Machine-learning estimates, not calculations

We ran ML-estimated HSE06 on a nearest-neighbor pair of an O_i interstitial and K in place of one Cd atom in zinc-blende CdTe (remark: shallow levels aren't counted) and found that its energy of the 0/-1 transition above the valence band top is 0.38 eV.
We ran ML-HSE06 on the nearest-neighbour pair of the Zr_Ge substitutional defect and an interstitial Cr atom in rutile GeO2 (space group P42/mnm) and found that its binding energy associated with Zr_Ge(0) + Cr_i(+3) → Zr_Ge–Cr_i(+3) is 0.22 eV.
When the Ta-on-Al substitution directly beside Ca at a site normally held by Al in sapphire (Al2O3) is calculated with estimated HSE06 (remark: shallow levels aren't counted), the E(+3/+2) − E_VBM is 0.03 eV.
We ran surrogate HSE06 on Ta at a site normally held by Hf adjacent to substitutional W on the Hf site in polar orthorhombic HfO2 (remark: shallow levels aren't counted) and found that its +3/+2 level, VBM-referenced is 2.92 eV.
When a vacancy on the N sublattice immediately neighbouring the Cl interstitial in wurtzite AlN is calculated with estimated HSE06, the energy gain upon v_N(0) + Cl_i(-1) → v_N–Cl_i(-1) is 1.81 eV.
We ran estimated HSE06 on Ge on C's site next to Sn on C's site in 4H-SiC (space group P63mc) (remark: shallow levels aren't counted) and found that its transition level above valence band (+1/0) is 1.01 eV.
We ran ML-estimated HSE06 on interstitial Be diffusion in ZrSiO4 (space group I41/amd) (zircon-type, charge +2) and found that its migration barrier is 0.39 eV.
When the nearest-neighbour pair of the Be_Ga substitutional defect and a single Ti atom replacing Ga in wurtzite GaN is calculated with surrogate HSE06, the binding energy when E_F lies at the valence band's top is 0.18 eV.
We ran ML-predicted HSE06 on a nearest-neighbor pair of a Li atom at an interstitial site and C at an O site in cubic Sc2O3 (space group Ia-3) (remark: shallow levels aren't counted) and found that its transition level for +3/+1 relative to the VBM is 2.69 eV.
When Li occupying one Sn site next to the Sb_Sn substitutional defect in rutile SnO2 is calculated with ML-estimated HSE06, the binding energy of the pair in charge state 0 is 0.77 eV.
We ran surrogate HSE06 on a complex of substitutional F on the As sublattice and Si replacing a Ga atom in cubic GaAs (remark: shallow levels aren't counted) and found that its position of the -1/-3 level above the VBM is 1.34 eV.
When interstitial Ga diffusion in ZrO2 (space group P42/nmc) (tetragonal, charge +1) is calculated with ML-estimated HSE06, the rate-limiting migration barrier is 1.64 eV.
When migration of interstitial Mo in Ga2O3 (space group C2/m) (β-phase, charge +6) is calculated with ML-r2SCAN, the migration barrier is 1.94 eV.
When a complex of C at a site normally held by O and the Fe_i defect at nearest-neighbour separation in α-quartz SiO2 (space group P3221) is calculated with estimated HSE06, the binding energy of the -2 complex is 0.96 eV.
We ran ML-predicted HSE06 on the first-neighbour pair formed by a vacancy left by a missing S atom and one In atom in place of a host W atom in 2H-WS2 (space group P63/mmc) and found that its binding energy (positive if they attract) (Fermi level at mid-gap) is 0.55 eV.
We ran surrogate HSE06 on the 1NN complex of the P_O substitutional defect with Ta substituting for In in bixbyite In2O3 (space group Ia-3) and found that its binding energy (positive if they attract) (Fermi level at the conduction band's bottom) is 1.11 eV.